Surrogate-model predictions

Within ML-HSE, the Li-Li pair (Li_La–Li_i) in hexagonal La2O3 is found to have an association energy (energy released on pairing) for (Li_La-Li_i)^- formed from Li_La^2- + Li_i^+ of 0.97 eV. The C-F pair (C_i–F_i) in C (space group Fd-3m) was studied in ML-predicted HSE, where its association energy (energy released on pairing) for (C_i-F_i)^+ formed from C_i^+ + F_i^- + h⁺ equals 3.06 eV. The Al–vacancy pair moving on the Zr sublattice in monoclinic ZrO2 (space group P21/c) (charge state -5) was studied in ML-estimated HSE, where its migration barrier equals 2.14 eV. The O–vacancy pair moving on the Si sublattice in 4H-SiC (space group P63mc) (charge state +2) was studied in ML-r²SCAN, where its migration barrier equals 7.28 eV. Within surrogate HSE, the As-Y pair (As_O–Y_Hf) in monoclinic HfO2 (space group P21/c) is found to have an association energy (energy released on pairing) for EF at the CBM of -0.21 eV. Within ML-HSE, the Fe-vacancy pair (Fe_Ga–Vac_As) in cubic GaAs (remark: shallow levels aren't counted) is found to have a (2−/−) thermodynamic transition level above the valence band edge of 1.02 eV. The Fe–vacancy pair moving on the Ga sublattice in wurtzite GaN (space group P63mc) (charge state +2) was studied in ML-HSE, where its migration barrier equals 2.75 eV. The F-Mo pair (F_Se–Mo_W) in 2H-WSe2 was studied in ML-HSE, where its association energy (energy released on pairing) for EF at midgap equals 0.06 eV. Interstitial Ge (Ge_i) diffusion in orthorhombic YF3 (space group Pnma) (charge state +4) was studied in estimated HSE, where its migration barrier equals 1.93 eV. Within estimated HSE, P on Si's site next to interstitial Cu in diamond cubic Si (space group Fd-3m) is found to have an association energy (energy released on pairing) for EF at midgap of -0.41 eV. Hf on Ca's site next to Na on Ca's site in CaF2 (space group Fm-3m) was studied in surrogate HSE, where its association energy (energy released on pairing) for (Hf_Ca-Na_Ca)^- formed from Hf_Ca^0 + Na_Ca^- equals 0.16 eV. Within ML-predicted HSE, the Cl-P pair (Cl_O–P_Si) in ZrSiO4 (space group I41/amd) is found to have an association energy (energy released on pairing) for neutral defects of 2.11 eV. Ga on O's site next to Mg on Sc's site in cubic Sc2O3 (space group Ia-3) was studied in estimated HSE, where its association energy (energy released on pairing) for EF at the CBM equals -0.67 eV. Within ML-HSE, the Ta-K pair (Ta_Zn–K_i) in wurtzite ZnO (remark: shallow levels aren't counted) is found to have a (2+/3+) thermodynamic transition level above the valence band edge of 1.72 eV. The Y-vacancy pair (Y_Si–Vac_O) in sinoite (Si2N2O) was studied in ML-predicted HSE, where its association energy (energy released on pairing) for (Y_Si-Vac_O)^+ formed from Y_Si^- + Vac_O^2+ equals 3.99 eV. Within ML-predicted HSE, the C-Y pair (C_Ge–Y_Ge) in diamond-cubic Ge is found to have an association energy (energy released on pairing) for EF at the CBM of 0.94 eV. Within ML-HSE, interstitial Ni next to interstitial O in BN (space group F-43m) is found to have an association energy (energy released on pairing) for (Ni_i-O_i)^- formed from Ni_i^0 + O_i^- of 2.1 eV. The Sn-Zn pair (Sn_Si–Zn_Si) in HfSiO4 (space group I41/amd) was studied in estimated HSE (remark: shallow levels aren't counted), where its (+/2+) thermodynamic transition level above the valence band edge equals 0.09 eV. Within ML-HSE, Co migration by the interstitial mechanism in SnO2 (space group P42/mnm) (rutile, charge +1) is found to have a migration barrier of 0.47 eV. The K-Zr pair (K_Si–Zr_Si) in β-Si3N4 (space group P63/m) was studied in surrogate HSE (remark: shallow levels aren't counted), where its (0/+) thermodynamic transition level above the valence band edge equals 0.98 eV. Interstitial vanadium diffusion in zinc-blende GaP (space group F-43m) (charge state +2) was studied in ML-estimated r²SCAN, where its migration barrier equals 1.47 eV. The B-La pair (B_Mg–La_Mg) in rock-salt MgO was studied in ML-predicted HSE, where its association energy (energy released on pairing) for (B_Mg-La_Mg)^- formed from B_Mg^2- + La_Mg^+ equals 1.62 eV. Within ML-r²SCAN, Zr migration by the vacancy mechanism in ZnTe (space group F-43m) (zinc-blende, on Zn's site, paired with a vacancy of Zn, charge 0) is found to have a migration barrier of 1.46 eV. Within ML-HSE, the Sr-W pair (Sr_Ga–W_Ga) in GaSb-I is found to have an association energy (energy released on pairing) for (Sr_Ga-W_Ga)^0 formed from Sr_Ga^- + W_Ga^+ of 0.3 eV.